Surrogate-model predictions for real and hypothetical materials

strontium lutetium aluminum oxide (Sr4Lu2Al6O17) [C2, no. 5] by ML-r²SCAN -> static ε_r 9.4
lithium scandium titanium oxide (LiScTi2O6) [R3, no. 146], (0001) face by ML-r2SCAN+rVV10 -> valence band maximum below the vacuum level 6.45 eV
YRh3C [Pm-3m], (111) surface by ML-r²SCAN -> vacuum work function 4.44 eV
cesium scandium fluoride (CsScF3) [P21/c, no. 14] by ML-r²SCAN -> hole eff. mass 7.0 mₑ
In0.625Ga0.375As0.25P0.75/ZnSe interface, pseudomorphic on In0.375Al0.625As(001) by ML-HSE06 + SOC (remark: this method failed a lab check) -> conduction band offset (second layer relative to the first layer) 0.29 eV
Ti2VO4 [P4322], V migration by the vacancy mechanism, charge: 2, path: the easiest by ML-r2SCAN+U on a learned potential's paths -> migration energy 1.29 eV
bcc Li(100) grown on cubic GeTe(110) by ML-r2SCAN+rVV10 (remark: this method failed a lab check) -> work of separation (WoS) 1.54 J/m²
GaSb/GaSb0.8125As0.1875 interface, pseudomorphic on InP(001) by ML-HSE06 + SOC (remark: this method failed a lab check) -> valence band offset (first layer relative to the second layer) 0.15 eV
Al3Sc(111)/Sr-terminated SrZrO3(101) stack by ML-r2SCAN+rVV10 with HSE06 band edges -> Schottky barrier Φ_n 1.03 eV
crystalline Ta3Tc on amorphous Al2O3 with 4.5 O/nm² between them by ML-r²SCAN (remark: a learned potential made the glass) -> unrelaxed work of separation 2.28 J/m²
Bi(01-12)/monolayer PdS2 by ML-r2SCAN+rVV10 with HSE06 band edges (remark: this method failed a lab check) -> Schottky barrier Φ_n 0.46 eV
TiAuPb [I-4c2], (110) surface by ML-r²SCAN -> vacuum work function 4.18 eV
manganese iron silicide (MnFe4Si3) [Amm2, no. 38] by ML-r²SCAN -> ω_p 3.41 eV
aluminum niobium boride (Al5NbB4) [C2/m, no. 12] by ML-GGA-PBEsol -> rigidity modulus 91 GPa
Zn solute in Au at 400 K by ML-r²SCAN -> free energy of solute segregation to grain boundaries -0.18 eV
Ba9Ca17CdO27 [R3m] by ML-r²SCAN -> ΔH_f -2.93 eV per atom
cadmium selenide (CdSe) [F-43m, no. 216], samarium-on-cadmium substitution (SmCd) by ML-r2SCAN+rVV10 with HSE06 band edges (remark: further charges may be stable; 4f levels left out) -> (0/−) acceptor level above the valence band 1.95 eV
Sr8La15LuO32 [R-3m], (10-14) surface by ML-r²SCAN -> surface energy per unit area 0.91 J/m²
hexagonal CdSe(11-20) grown on cubic ZrC(100) by ML-r2SCAN+rVV10 (remark: this method failed a lab check) -> work of separation (WoS) 0.77 J/m²
β-AlGaO3/β-Ga1.75In0.25O3 interface, pseudomorphic on β-Al0.5Ga1.5O3(010) by an ML model of a dielectric-dependent hybrid + SOC (remark: this method failed a lab check) -> conduction band offset (second layer relative to the first layer) -1.39 eV
rhombohedral CuFeO2(01-12)/orthorhombic Ag2O3(010) stack by ML-r2SCAN+rVV10 with HSE06 band edges -> valence band offset (film relative to the substrate) 0.66 eV
amorphous 30.7Ta2O5–41.8HfO2–27.5SiO2 (mol%) by ML-r2SCAN with HSE06's shift (remark: a learned potential made the glass; this method failed a lab check) -> predicted optical band gap (Tauc) 4.96 eV
AlH22C10N3O5 [C2/c, no. 15] by ML-r²SCAN -> static ε_r 3.87
MgBe8P6 [P2/m] by ML-r²SCAN -> incompressibility 89 GPa